Surrogate-model predictions

## baddeleyite-type HfO2, Ti occupying one Hf site with Re at a site normally held by Hf as its nearest neighbour
estimated HSE06 results
fixed-charge binding energy for Re_Hf(0) + Ti_Hf(-1) → Re_Hf–Ti_Hf(-1): 0.1 eV

## 4H-SiC, substitutional Bi on the C site next to a vacant C site
estimated HSE06 results
binding energy (positive if they attract) (Bi_C(-1) + v_C(0) → Bi_C–v_C(-1)): 3.22 eV

## wurtzite GaN (P63mc), Mg on the Ga sublattice paired with a single N vacancy at nearest-neighbour distance
surrogate HSE06 results
binding energy (positive if they attract) (Mg_Ga(-1) + v_N(+1) → Mg_Ga–v_N(0)): 0.95 eV